Machine-learning estimates for possibly hypothetical materials.

Calculations on orthorhombic CoGa3In4LaSn3 [Amm2] with ML-r2SCAN meta-GGA yield a reflectance (550 nm) of 69.9 %.

Calculations on tetragonal Ba3SrZn4 [P4/mmm] with ML-r2SCAN meta-GGA yield a reflectance (550 nm) of 62.5 %.

With ML-r2SCAN+rVV10, we obtain for monoclinic Ba6PTh [C2/m] a reflectance (550 nm) of 45.5 %.

Calculations on orthorhombic Al3Au2Hf [Pmc2_1] with ML-r2SCAN meta-GGA yield a reflectance (550 nm) of 55.6 %.